Estimates, from a fitted model

# ML-estimated thermal conductivity [W/(m K)]; ML-estimated Young's modulus [gigapascals]
As2Co4Er 4.76 166
GeSn3Zn8 26.8 75
Ba5TeO4 1.79 60
AgIn3Se5 1.26 39.0